Machine-learning estimates, not calculations

Pbca ZnAs(010) deposited on Fd-3m Ge(100) by ML-r²SCAN+rVV10 => W_sep 1.24 J/m²
P6/mmm YCo5(0001) deposited on P4_2/mbc SeO2(100) by ML-r²SCAN+rVV10 (remark: this method failed a lab check: work of separation) => W_sep 1.98 J/m²
P-1 Bi4O7(010) deposited on R-3m RbLaSe2(0001) by ML-r²SCAN+rVV10 => W_sep 0.78 J/m²
Fm-3m Cu(110) on I-43d Bi4Si3O12(110) by ML-r²SCAN+rVV10 (remark: this method failed a lab check: work of separation) => W_sep 1.07 J/m²
P6_3/mmc Pt2B(0001) deposited on F-43m CdSe(110) by ML-r²SCAN+rVV10 (remark: this method failed a lab check: work of separation) => W_sep 1.44 J/m²
P4/mmm CuAu(110) deposited on Fm-3m RbF(100) by ML-r²SCAN+rVV10 (remark: this method failed a lab check: work of separation) => W_sep 0.37 J/m²
Mo(110)/Sc-terminated ScB2(11−21) (aluminium diboride type) interface by ML-r²SCAN+rVV10 (remark: this method has passed no lab check, and failed one on pairs that react) => W_sep 2.81 J/m²
Fm-3m Au(111) deposited on Pbcn FeAl3Si2(001) by ML-r²SCAN+rVV10 => W_sep 3.19 J/m²
Pm-3m CsHgF3(100) deposited on Cmcm CsCuO(100) by ML-r²SCAN+rVV10 => W_sep 1.06 J/m²
P6/mmm SrPd5(10-10) deposited on Fm-3m LaTe(100) by ML-r²SCAN+rVV10 => W_sep 2.73 J/m²
P6/mmm HfB2(10-11) on P-4m2 InGaSb2(100) [zincblende (110)] by ML-r²SCAN+rVV10 (remark: this method failed a lab check: work of separation) => W_sep 1.62 J/m²
Pm-3m MgPd(111) deposited on R-3c Ga2O3(0001) by ML-r²SCAN+rVV10 (remark: this method failed a lab check: work of separation) => W_sep 2.56 J/m²
P4/mmm MnPt(001) deposited on Im-3m Ir3Ge7(100) by ML-r²SCAN+rVV10 => W_sep 3.05 J/m²
P6_3/mmc Ru(0001) deposited on P4/nmm TmOI(001) by ML-r²SCAN+rVV10 (remark: this method failed a lab check: work of separation) => W_sep 0.75 J/m²
P4_2/mnm RuO2(101) deposited on Fd-3m LiGa(111) by ML-r²SCAN+rVV10 => W_sep 2.04 J/m²
R32 Ni3S2(01-12) deposited on Pm-3m SrTiO3(110) by ML-r²SCAN+rVV10 (remark: this method failed a lab check: work of separation) => W_sep 1.6 J/m²